Surrogate-model predictions for known or invented materials (not calculations)

ML-r²SCAN run on tetragonal Ca(BH4)2 [P-4n2, no. 118] finished: m_h* = 1.84 m_0
ML-r2SCAN+rVV10 run on orthorhombic La2MnSnSe5 [Cmc2_1, no. 36] finished: m_h* = 0.94 m_0
ML-r2SCAN+U+rVV10 run on Cs2BH5 [I4mm] finished: m_h* = 2.30 m_0
ML-r2SCAN+rVV10 run on triclinic CuKI2Br2 [P1, no. 1] finished: m_h* = 1.24 m_0
ML-r2SCAN+U run on Na5Mn3Sb2O10 [C2/c] finished: m_h* = 9.5 m_0
ML-r2SCAN+U run on Mn(CO3)2 [R-3] finished: m_h* = 5.7 m_0
ML-r2SCAN+rVV10 run on rhombohedral Ba2ZnWO6 [R-3m, no. 166] finished: m_h* = 2.35 m_0
ML-r²SCAN run on rhombohedral La7Ta3W4O30 [R3, no. 146] finished: m_h* = 7.4 m_0
ML-r²SCAN run on orthorhombic SrAg6O4 [Pnna, no. 52] finished: m_h* = 2.65 m_0
ML-r2SCAN+U run on monoclinic CoFe3Rh8O16 [Cm, no. 8] finished: m_h* = 8.5 m_0
ML-r2SCAN+rVV10 run on triclinic C18F10I2 [P-1, no. 2] finished: m_h* = 4.5 m_0
ML-r2SCAN+rVV10 run on orthorhombic FrCsKLuI3Cl3 [Cmcm, no. 63] finished: m_h* = 1.98 m_0
ML-r2SCAN+rVV10 run on monoclinic Cs2LaAsCS6 [P2_1, no. 4] finished: m_h* = 3.7 m_0
ML-r²SCAN run on tetragonal Cs9Rb6Bi5Sb10O40 [I-4, no. 82] finished: m_h* = 2.73 m_0
ML-r2SCAN+U run on monoclinic Pr2NiMnO6 [P2_1/c, no. 14] finished: m_h* = 1.24 m_0
ML-r2SCAN+rVV10 run on MgHfI3Cl3 [R3] finished: m_h* = 1.71 m_0
ML-HSE06 with spin-orbit coupling where it matters, averaged at 300 K, over all directions run on rhombohedral ZnAlSbTe [R3m, no. 160] finished: average hole effective mass (HSE06) = 0.37 m_0
ML-r²SCAN run on Sr5Ac4La6Ta10N30 [I4/mmm] finished: m_h* = 0.98 m_0
ML-r²SCAN run on Ba2YAmO6 [Fm-3m] finished: m_h* = 4.3 m_0
ML-r2SCAN+rVV10 run on Y2AgCuO4 [P-6m2] finished: m_h* = 3.7 m_0
ML-r2SCAN+U run on monoclinic MnO(SeO4) [C2/c, no. 15] finished: m_h* = 2.22 m_0
ML-r²SCAN run on orthorhombic Ca7TiN6 [Ibam, no. 72] finished: m_h* = 2.17 m_0
ML-r2SCAN+rVV10 run on orthorhombic C5H4BrNO [Pna2_1, no. 33] finished: m_h* = 5.6 m_0
ML-r²SCAN run on triclinic Ag2InAsS4 [P1, no. 1] finished: m_h* = 0.90 m_0